ML estimates (not simulated directly).

glassy Ta0.66Te0.34O2.33 by ML-r2SCAN+rVV10 (remark: a learned potential made the glass) => density 6.80 g/cm³
glassy Se0.51Te0.2Al0.18Ge0.11 by ML-r2SCAN+rVV10 (remark: a learned potential made the glass) => density 4.43 g/cm³
glassy iron-nitrogen (60 at.% Fe and 40 at.% N) by ML-r2SCAN meta-GGA (remark: a learned potential made the glass) => density 6.29 g/cm³
amorphous Si72Al16B12 oxynitride with 31% N by ML-r2SCAN+rVV10 (remark: a learned potential made the glass) => density 2.54 g/cm³
glassy Ge0.55Te0.26Se0.19 by ML-r2SCAN+rVV10 (remark: a learned potential made the glass) => density 5.23 g/cm³
glassy P0.43Ge0.36Si0.21 by ML-r2SCAN+rVV10 (remark: a learned potential made the glass) => density 3.70 g/cm³
glassy Al0.49Si0.33B0.12Sr0.06O1.64 by ML-r2SCAN+rVV10 (remark: a learned potential made the glass) => density 2.71 g/cm³
amorphous Sb18Se64S18 by ML-r2SCAN+rVV10 (remark: a learned potential made the glass) => density 4.35 g/cm³
amorphous Al49Hf35Ga16 oxide by ML-r2SCAN+rVV10 (remark: a learned potential made the glass) => density 6.12 g/cm³
glassy Hf0.62Pb0.27Si0.11O1.73 by ML-r2SCAN+rVV10 (remark: a learned potential made the glass) => density 8.36 g/cm³
glassy silicon tellurium aluminum oxynitride (Si0.7Te0.21Al0.09O1.496N0.306) by ML-r2SCAN+rVV10 (remark: a learned potential made the glass) => density 3.19 g/cm³
amorphous Co55Ni25B20 by ML-r2SCAN meta-GGA (remark: a learned potential made the glass) => density 8.39 g/cm³
amorphous As26B11Sb13Ge50 by ML-r2SCAN+rVV10 (remark: a learned potential made the glass) => density 5.24 g/cm³
glassy bismuth titanium oxynitride (Bi0.61Ti0.39O0.727N0.645) by ML-r2SCAN+rVV10 (remark: a learned potential made the glass) => density 7.02 g/cm³
amorphous Ba66Y34 oxynitride with 16% N by ML-r2SCAN+rVV10 (remark: a learned potential made the glass) => density 5.29 g/cm³
glassy germanium zinc oxynitride (Ge0.65Zn0.35O0.825N0.55) by ML-r2SCAN+rVV10 (remark: a learned potential made the glass) => density 4.88 g/cm³